Estimates from a network trained on simulations.

ML-DFT-r2SCAN run on LaScSi in Pnma finished: universal anisotropy index = 0.4
ML-DFT-r2SCAN run on ZnPtHf₂ in Amm2 finished: universal anisotropy index = 1.9
ML-DFT-r2SCAN run on Ru₆Ta₂C in Fm3̄m finished: universal anisotropy index = 0.14
ML-r2SCAN+rVV10 run on Rb3FeSe3 in P21/c finished: universal anisotropy index = 0.6